Surrogate-model predictions

Os(0001) on RuB2(110) by ML-r2SCAN+rVV10 (remark: this method has passed no lab check, and failed one on pairs that react) => work of separation 4.5 J/m²
film of tetragonal MoSi2(101) on cubic La(100) by ML-r2SCAN+rVV10 => work of separation 3.1 J/m²